Values estimated by a neural network (not first-principles results)

Formula, Symmetry, System, Functional, Remark, Result
Zr2RuO6, I4/mmm, (101) surface, ML-r2SCAN, -, γ_surf 1.1 J/m2
In2Cd3Ba11Se17, No. 215, -, ML-r²SCAN and r²SCAN+rVV10, -, static dielectric constant 12
monolayer MoSSe (S side down) on PdBi2, -, -, ML-r²SCAN+rVV10, -, energy per unit area to separate the interface into unrelaxed slabs 0.4 J/m2
non-crystalline Ge22As5Se53S20, -, -, ML-r²SCAN with HSE06's shift, a learned potential made the glass; this method failed a lab check, predicted Tauc gap 1.9 eV
SnHfIr2, No. 194, -, ML-r2SCAN, -, unscreened plasma frequency 4.4 eV
GaInZnO4, No. 160, "(11-20) face, from the bulk band edges", ML-HSE06, -, ionization potential (IP) 7.0 eV
AlGaN2, No. 156, P dopant on a Ga site, ML-r²SCAN with HSE06 band edges, further charges may be stable, charge-state transition level (+/0) referenced to the VBM 3.2 eV
Zr5Si3 on diamond(001), -, -, ML-r²SCAN with HSE06 band edges, this method failed a lab check, n-type barrier height 4.0 eV
Zn7CdSe8, No. 216, "Tb dopant on a Cd site, in the growth limit that most favours this defect", ML-r²SCAN with HSE06 band edges, further charges may be stable, defect formation energy E^f for a mid-gap Fermi level 1.0 eV
Al9Mn4, No. 123, -, ML-r2SCAN, -, unscreened plasma frequency 2.7 eV
Hf3Mo2Pd2As4, P-6m2, -, ML-r2SCAN, -, formation energy per atom -0.7 eV per atom
NaGe3N4, No. 41, Cr dopant on a N site, ML-HSE06, further charges may be stable, acceptor ionization energy (0/-) 2.7 eV
Sc3SeS3, No. 8, (15-1) face, ML-PBEsol, -, γ_surf 0.6 J/m2
Cu7FeGd8As8O8, No. 123, -, ML-r2SCAN, -, modulus of rigidity (G) 48 GPa
Cr2TlSe4, No. 227, -, ML-r2SCAN, -, ρ(300 K) 112 μΩ cm
Tl3NaCl6, No. 5, -, ML-r²SCAN+rVV10, -, modulus of rigidity (G) 7 GPa
ZrMn2Si2, I4/mmm, -, ML-r2SCAN, -, predicted energy band gap 0.0 eV
"amorphous Al2O3 covered by BaMg, with 7 O/nm² at the interface", -, -, ML-r2SCAN, a learned potential made the glass, work per unit area to separate the interface without relaxation 2.5 J/m2
La4Si2O7Se3, No. 141, Zr dopant on a La site, ML-HSE06, further charges may be stable, charge-state transition level (+/0) referenced to the VBM 2.2 eV
a-SiO2/a-HfO2 (oxide layer: 50% Pa + 50% Mg), -, -, ML-r2SCAN, a learned potential made the glass; this method failed a lab check; the HfO2 is largely crystalline, Vth change -0.20 V
FeWGe, No. 62, (210) face, ML-RPBE, -, ΔE_ads(OH) at the RPBE level -0.5 eV
BiCsSb, No. 12, "Cs-on-Bi antisite, in the growth limit that most favours this defect", ML-r²SCAN with HSE06 band edges, further charges may be stable, defect formation energy E^f for a mid-gap Fermi level 1.3 eV
monolayer α-In2Se3 (octahedral In down) on ZrTe2, -, -, ML-r²SCAN+rVV10 with HSE06 band edges, this method failed a lab check, n-type barrier height -0.1 eV
non-crystalline 66.3HfO2·16Y2O3·15.4MgO·2.4Al2O3, -, -, ML-r2SCAN, a learned potential made the glass, ε_s 18